| formula | symmetry | system | theory | remark | result |
|---|---|---|---|---|---|
| HfRu deposited on Si(100), with Sr segregated at the interface | - | - | ML-r2SCAN | - | interfacial energy per unit area (γ_int) 0.80 J/m² |
| Sc₂In₄O₉ | #213 | - | ML-r2SCAN | - | static ε_r 13.1 |
| NiB deposited on ZnO(0001̄) | - | - | ML-r²SCAN with HSE06 band edges | this method failed a lab check | Schottky barrier to the conduction band -0.12 eV |
| ZrNi₂Ga deposited on GaN(101̄0) | - | - | ML-r2SCAN | - | interfacial energy per unit area (γ_int) 0.64 J/m² |
| Nb3SbTe3 | P63/m | - | ML-HSE06 | - | predicted VBM–CBM gap 0.00 eV |
| Ta5Be3Si5B | P4mm | - | ML-r2SCAN | - | intraband plasma frequency 3.20 eV |
| MgZnSe₂ | #8 | substitutional nitrogen impurity at the selenium site | ML-r²SCAN+rVV10 with HSE06 band edges | further charges may be stable | (-/0) defect level above the top of the valence band 0.41 eV |
| Er₅Si₃ deposited on ZnTe(001) | - | - | ML-r2SCAN | - | interfacial energy per unit area (γ_int) -0.44 J/m² |
| La4Zr3O12 | P1 | interstitial La | ML-HSE06 | further charges may be stable | (-/0) defect level above the top of the valence band 4.90 eV |
| K₃Ta₅O₁₄ | #157 | - | ML-r2SCAN | - | K_0 152 GPa |
| Sc₉Cu₁₂Pt₁₇ | #123 | - | ML-r2SCAN | - | predicted VBM–CBM gap 0.00 eV |
| FeIr₅ | #65 | - | ML-r2SCAN | - | resistivity ρ at 300 K 21.9 μΩ-cm |
| Ra₂BiTaO₆ | #12 | - | ML-r2SCAN | - | hole effective mass 0.49 m0 |
| Cs₈Mg₃Zn₉Te₄S₁₂ (101) | #7 | - | ML-r²SCAN+rVV10 | - | surface energy σ 0.42 J/m² |
| HfS₂ monolayer contacted by As(011̄2) | - | - | ML-r²SCAN+rVV10 with HSE06 band edges | this method failed a lab check | Schottky barrier to the conduction band 0.25 eV |
| Gd₄Zr₃O₁₂ | #1 | - | ML-r2SCAN | without LO-TO splitting | highest phonon wavenumber at q = 0 (without LO–TO splitting) 695 cm^-1 |
| cubic NaI(100) on top of tetragonal BaTiO₃(110) | - | - | ML-r²SCAN+rVV10 with HSE06 band edges | - | E_v(NaI) - E_v(BaTiO₃) 1.17 eV |
| La3BiO3 | R-3m | neutral O vacancy, O-rich | ML-r2SCAN | - | defect formation energy 6.30 eV |
| Sr₁₃Y₃Mg₂Ni₆ | #146 | - | ML-r2SCAN | - | resistivity ρ at 300 K 94 μΩ-cm |
| BiSb₃S₆ | #6 | - | ML-r²SCAN+rVV10 | - | G 16.7 GPa |
| Sr4In8Si3Ge9O40 | P-1 | O vacancy | ML-HSE06 | further charges may be stable | (-/0) defect level above the top of the valence band 4.33 eV |
| Fe₅Pt (0001) | #166 | - | ML-r2SCAN | - | surface energy σ 2.37 J/m² |
| Ba9Sb2Te9O3 | P-3m1 | at 300 K | ML-r²SCAN+rVV10 | - | phonon thermal conductivity of the isotopically pure crystal 0.81 W/(m K) |
| interface of Pb₀.₅Ba₀.₅ZrO₃ with Ca₀.₅Ba₀.₅TiO₃ on SrTiO₃(001) | - | - | an ML model of a dielectric-dependent hybrid + spin-orbit coupling | this method failed a lab check | E_v(Ba₀.₅Pb₀.₅ZrO₃) - E_v(Ba₀.₅Ca₀.₅TiO₃) 0.59 eV |
| glassy Fe₀.₄₈Co₀.₃₂B₀.₂ | - | - | ML-r2SCAN | a learned potential made the glass | mass density 7.74 g/cm³ |
| monoclinic Ga₂O₃(100)/cubic AgI(100) stack, fit 2 | - | - | ML-r²SCAN+rVV10 | this method failed a lab check | work of separation W_sep 0.28 J/m² |
| InAsS₄ | #82 | substitutional magnesium impurity at the indium site | ML-r²SCAN+rVV10 with HSE06 band edges | further charges may be stable | (-/0) defect level above the top of the valence band 0.73 eV |
| GaAlTe3 | Cc | - | ML-r2SCAN | - | ε_∞ 8.6 |
| bcc Cr | - | isolated Y solute atom | ML-r2SCAN | - | E_sol relative to the pure solute element 3.23 eV |
| Hf₃SnB (210) | #221 | - | ML-r2SCAN | - | surface energy σ 1.89 J/m² |
| HfO₂–crystalline Ti₃Tl interface, with 4.5 O/nm² at the interface | - | - | ML-r2SCAN | a learned potential made the glass | unrelaxed work of adhesion 3.48 J/m² |
| PtPuF₆ | #12 | - | ML-r²SCAN+rVV10 | - | conduction-band effective mass 11.4 m0 |